Values estimated by a neural network for known or invented materials (not calculations):

| Crystal | Functional | Remark | n-type Schottky barrier height [eV] |
|---|---|---|---|
| film of α-W(110) on Zr$_{2}$N$_{2}$O(0001) [P6$_{3}$/mmc] | ML-r²SCAN+rVV10 with HSE06 band edges | this method failed a lab check | 0.17 |